# Properties predicted by machine learning for materials that may not exist (not first-principles results)

ML-r²SCAN run on Cs2F6NaSc in P31m, No. 157 finished: density = 4.13 g/cm³
ML-r2SCAN+rVV10 run on Ir2Mn3 in C2/m, No. 12 finished: density = 13.4 g/cm³
ML-PBEsol run on LaTa3N6 in P63mc finished: density = 9.7 g/cm³
ML-r2SCANh run on Cd2KO15SbTa4 in Pm-3m, No. 221 finished: density = 7.52 g/cm³